Estimated by a model fitted to DFT

compound  space group  system  theory  binding energy (positive if they attract) (As_O(-1) + In_Hf(-1) → As_O–In_Hf(-2)) [eV]
monoclinic HfO2  P21/c  As on O's site next to In on Hf's site  ML-predicted HSE06  0.17